Machine-learning estimates, not calculations

surrogate r2SCAN+rVV10 gives the GaN (11-20) [P63mc]/YTaO4 (001) [P2/c] interface a work of separation (WoS) of 2.31 J/m². surrogate r2SCAN+rVV10 predicts that P63/mmc Co(10-10) on R-3m Ba2NF(10-14) (remark: this method failed a lab check: work of separation) has a work of separation (WoS) of 2.07 J/m². surrogate r2SCAN+rVV10 gives Fm-3m TiN(100) on Cmcm CaAg(111) a work of separation (WoS) of 1.11 J/m². surrogate r2SCAN+rVV10 predicts that the LiBr (110) [Fm-3m]/SnSe (010) [Cmcm] interface has a work of separation (WoS) of 0.27 J/m².